Output of a DFT surrogate for materials that may not exist (not simulated directly):

formula & symmetry & case & method & remark & result \\
\hline
ZrO₂ with a largely disordered Lu overlayer & - & - & ML-r2SCAN & a learned potential made the glass & unrelaxed work of separation 5.5 J/m² \\
Pnma Mg2SiO4(100) on R-3 Y6WO12(10-11) & - & - & ML-r2SCAN+rVV10 & this method failed a lab check & work of separation 2.0 J/m² \\
Cu₅CdCl₁₂ & P2₁2₁2₁ & - & ML-r2SCAN+rVV10 & - & hole mass 12 m_e \\
Li₂Mo₃S₄ (1̄11) & P1 & from the bulk band edges & ML-r2SCAN & - & ionization energy 4.7 eV \\
MnFeCo3Ni4 & P-6m2 & - & ML-r2SCAN & - & formation energy 0.0 eV per atom \\
Ti3WN6 & Pm & (111) surface & ML-r2SCAN & - & work function 5.1 eV \\
Cu₂TlBi (112̄0) & P6̄m2 & - & ML-r2SCAN+rVV10 & - & work function 4.1 eV \\
RuHg₂GaTe₄ (110) & I4̄2m & - & ML-r2SCAN+rVV10 & - & surface energy 0.4 J/m² \\
YNi₂Si₃ & I4/mmm & - & ML-PBEsol & - & phonon-limited resistivity at 300 K 23 μΩ cm \\
HfNi₃Ge₄ & P2₁/m & - & ML-r2SCAN & - & formation energy -0.4 eV per atom \\
amorphous Ge₂₅Se₂₃S₅₂ (at.%) & - & - & ML-r2SCAN+D3 & a learned potential made the glass & formation energy -0.2 eV/atom \\
P63/mmc Ti(0001) on R3m MoS2(0001) & - & - & ML-r2SCAN+rVV10 with HSE06 band edges & this method failed a lab check & electron barrier 0.7 eV \\
amorphous SiO2/HfO2 with an oxide layer of 75% B and 25% Ge & - & - & ML-r2SCAN & a learned potential made the glass; this method failed a lab check; the HfO2 is largely crystalline & threshold shift -0.15 V \\
indium (In) & I4/mmm & single gallium impurity atom & ML-r2SCAN & - & heat of solution from its element 0.4 eV \\
MgNi₃Sn₃ & R3̄ & - & ML-r2SCAN & - & plasma frequency 3.9 eV \\
Li4SnS4 & Pnma & (100) surface & ML-r2SCAN+rVV10 & - & surface energy 0.4 J/m² \\